TaC(100)/CaMg2Bi2(0001)
functional: ML-r2SCAN+rVV10 with HSE06 band edges
remark: this method failed a lab check
electron barrier: 0.69 eV

CuMn2O6 (space group P-31m), (10-11) surface
functional: ML-r2SCAN+U+rVV10
work function: 7.03 eV

GaAl2N3 (space group Cm), Cr on Ga's site, in the growth that favours it most
functional: ML-r2SCAN with HSE06 band edges
remark: further charges may be stable
formation energy with Fermi level in mid gap: 1.31 eV

GaInSe3 (space group R-3, #148), Ga self-interstitial (Ga_i), under the most favorable growth conditions for the defect
functional: ML-r2SCAN with HSE06 band edges
remark: further charges may be stable
formation energy with Fermi level in mid gap: -0.36 eV

SrTl(100)/PbCl2(001)
functional: ML-r2SCAN+rVV10 with HSE06 band edges
remark: this method failed a lab check
electron barrier: 0.49 eV

Mo8SbSi15 (space group P4/m, #83)
functional: ML-HSE06
estimated band gap: 0.00 eV

Cmc21 MoP2(010) on I-42d ZnSiAs2(100)
functional: ML-r2SCAN+rVV10
remark: this method failed a lab check
work of separation: 0.90 J/m²

Au5Sc3 (space group R-3m, #166)
functional: ML-r²SCAN
bulk modulus: 119 GPa

glassy Ge41S36Ga23
functional: ML-r2SCAN+D3
remark: a learned potential made the glass
formation energy: -0.29 eV/atom

Au4NiY3Zr3 (space group Cm, #8)
functional: ML-r²SCAN
estimated band gap: 0.00 eV

Ca-terminated CaTiO3(010)–V(110) interface
functional: ML-r2SCAN+rVV10 with HSE06 band edges
electron barrier: 0.18 eV

monolayer ZrS3 on MoSi2(110)
functional: ML-r2SCAN+rVV10
unrelaxed work of separation: 1.48 J/m²

La8Mn (space group I4/mmm, #139), neutral Mn vacancy (V_Mn), Mn-rich limit
functional: ML-r²SCAN
formation energy: 0.59 eV

Si0.5625Ge0.4375/GaP0.6875Sb0.3125 on Si(001)
functional: ML-HSE06 with spin–orbit coupling
remark: this method failed a lab check
electron barrier from the first layer into the second: 0.28 eV

CoO6Sr3Zn (space group Cc, #9)
functional: ML-r²SCAN
bulk modulus: 115 GPa

(101) Fe3Sc2 surface (space group I4/m, #87)
functional: ML-r²SCAN
work function: 3.10 eV

Hf (space group P63/mmc, #194), isolated Cu impurity
functional: ML-r²SCAN
heat of solution from its element: 0.66 eV

glassy SiO2–TiO2–SrO (69 mol% SiO2, 16 mol% TiO2, 15 mol% SrO)
functional: ML-r²SCAN
remark: a learned potential made the glass
static dielectric constant: 6.89

(101) Ca2N2OSn surface (space group I-4m2, #119)
functional: ML-r²SCAN
surface energy: 1.14 J/m²

cobalt in palladium at 800 K
functional: ML-r²SCAN
free energy of segregation to grain boundaries: -0.17 eV

β-(AlxIn1−x)2O3 (x = 0.75)–β-AlxIn1−xGaO3 (x = 0.5) heterointerface grown on β-AlIn0.25Ga0.75O3(−201)
functional: an ML model of a dielectric-dependent hybrid with spin–orbit coupling
remark: this method failed a lab check
electron barrier from the first layer into the second: -0.88 eV

Cl6FrRu (space group R-3m, #166)
functional: ML-r2SCAN+rVV10
mean electron effective mass: 6.2 electron masses

MoMg2 (space group P63/mmc), (10-10) surface
functional: ML-RPBE
adsorption energy of OH by RPBE: -1.47 eV

K3Ca2HfH11 (space group P1)
functional: ML-r²SCAN
mean electron effective mass: 1.09 electron masses